* TaAg₃Te₃Se in Cmc2₁, no. 36, Hᵢ: an ML model of the study of a defect (r2SCAN, against HSE06's band edges) (remark: further charges may be stable) formation energy of the defect with the Fermi level at mid-gap, under growth conditions that favour it 1.73 eV
* Sr3CaP2N6 in P-3m1: ML-r²SCAN effective hole mass 0.95 m0
* inverse perovskite Ba₃GeO (001) in Pnma, no. 62: ML-r²SCAN specific surface energy 0.50 J/m2
* TaGeF₅ in P2₁/c, no. 14, Ti_Ta, growth conditions most conducive to defect formation: ML-r2SCAN with HSE06 band edges (remark: further charges may be stable) formation energy for EF in the middle of the band gap 0.55 eV
* single-layer GaSe/Ru (112̄0) interface: ML-r2SCAN+rVV10 with HSE06 band edges (remark: this method failed a lab check) n-type Schottky barrier 1.04 eV
* Rh₁₀Co₂GaTa₂Ca₂ in I4/mmm, no. 139: ML-r²SCAN compression modulus 175 GPa
* Ga7InP8 in F-43m, P on Ga's site: ML-HSE06 (remark: further charges may be stable) E(0/+) - E_VBM 1.22 eV
* LiPSe₂ in Cc, no. 9, T = 300 K: ML-r²SCAN monoisotopic lattice thermal conductivity 1.50 W/(m·K)